Machine-learning estimates, not calculations

| formula | symmetry | system | functional | result |
|---|---|---|---|---|
| 2H-WS2 | P63/mmc | one Zn atom in place of a host W atom in the first coordination shell of one Cl atom in place of a host S atom | ML-HSE06 | binding energy (attraction positive) for Cl_S(+1) + Zn_W(-1) → Cl_S–Zn_W(0) 1.34 eV |
| monoclinic ZrO$_2$ | - | barium atom occupying a zirconium lattice site adjacent to vanadium in an interstitial position | ML-estimated HSE06 | E$_b$ (positive means attraction) for Ba$_\text{Zr}^{0}$ + vanadium$_\text{i}^{3+}$ -> (Ba$_\text{Zr}$–vanadium$_\text{i}$)$^{3+}$ 0.41 eV |